Estimated by a model fitted to DFT

| Formula | Theory | Remark | Result |
|---|---|---|---|
| Pm-3m YbIn(100) on I41/amd Mo2N(001) | ML-r2SCAN+rVV10 | - | interface separation energy 2.56 J/m2 |
| film of fcc silver(111) on cubic TmMg(110) | ML-r2SCAN+rVV10 | - | interface separation energy 2.35 J/m2 |
| Cmcm LaRh(001) on Pm-3m LaZn(110) | ML-r2SCAN+rVV10 | - | interface separation energy 1.98 J/m2 |
| Imma Zn2SnO4(100) [spinel (110)] on Pn-3m Cu2O(110) | ML-r2SCAN+rVV10 | - | interface separation energy 1.78 J/m2 |
| film of tetragonal AlGaAs₂(100) [zincblende (110)] on orthorhombic CaNb₂O₄(100) | ML-r2SCAN+rVV10 | - | interface separation energy 0.97 J/m2 |
| film of orthorhombic scandium monogermanide (001) on cubic rubidium bromide (100) | ML-r2SCAN+rVV10 | this method failed a lab check: work of separation | interface separation energy 0.47 J/m2 |
| film of tetragonal titanium aluminide (101) on tetragonal molybdenum dioxide (001) | ML-r2SCAN+rVV10 | - | interface separation energy 3.23 J/m2 |
| Pm-3m YbPd(111) on P4/mmm NbRu(111) | ML-r2SCAN+rVV10 | - | interface separation energy 3.33 J/m2 |
| P4/nmm ZrSiS(001) on R-3m Sb2Te2Se(0001) | ML-r2SCAN+rVV10 | this method failed a lab check: work of separation | interface separation energy 0.31 J/m2 |
| Fm-3m ScS(100) on Fd-3m La2Sn2O7(100) | ML-r2SCAN+rVV10 | this method failed a lab check: work of separation | interface separation energy 3.06 J/m2 |
| Pnma CoB(001) on Pnma SrCaSi(101) | ML-r2SCAN+rVV10 | this method failed a lab check: work of separation | interface separation energy 2.65 J/m2 |
| film of δ-NbN(100) on orthorhombic BaPd(010) | ML-r2SCAN+rVV10 | - | interface separation energy 0.98 J/m2 |
| film of tetragonal dizirconium silicide (101) on cubic zinc sulfide (110) | ML-r2SCAN+rVV10 | this method failed a lab check: work of separation | interface separation energy 1.76 J/m2 |
| R-3m RbSmO2(10-14) on Pnma SrH2(100) | ML-r2SCAN+rVV10 | - | interface separation energy 0.76 J/m2 |
| film of tetragonal PdHg(111) on cubic ScPt₃(100) | ML-r2SCAN+rVV10 | - | interface separation energy 3.11 J/m2 |
| film of hexagonal zirconium diboride (0001) on C15 YNi₂(111) | ML-r2SCAN+rVV10 | - | interface separation energy 4.69 J/m2 |
| film of cubic lanthanum tristannide (111) on cubic V₃Ge(111) | ML-r2SCAN+rVV10 | - | interface separation energy 2.89 J/m2 |
| film of cubic cobalt disilicide (110) on trigonal Ag₂BaS₂(0001) | ML-r2SCAN+rVV10 | this method failed a lab check: work of separation | interface separation energy 1.16 J/m2 |
| film of cubic TaIr₃(100) on zinc-blende zinc telluride (100) | ML-r2SCAN+rVV10 | this method failed a lab check: work of separation | interface separation energy 2.58 J/m2 |
| CuAu(101) deposited on olivine-structured beryllium aluminate (100) | ML-r2SCAN+rVV10 | this method failed a lab check: a work of adhesion's change between two substrates | work of interfacial separation per unit area 1.34 J/m2 |
| I4/mmm WSi2(110) on P63/mmc Pt2B(0001) | ML-r2SCAN+rVV10 | - | interface separation energy 3.93 J/m2 |
| Cmcm ScGe(111) on R-3m YOF(0001) | ML-r2SCAN+rVV10 | this method failed a lab check: work of separation | interface separation energy 0.68 J/m2 |
| film of orthorhombic LaOS(111) on monoclinic bismuth diselenide (10-1) | ML-r2SCAN+rVV10 | - | interface separation energy 0.88 J/m2 |
| P-6m2 MoP(0001) on Pnma SrSnO3(001) | ML-r2SCAN+rVV10 | this method failed a lab check: work of separation | interface separation energy 3.15 J/m2 |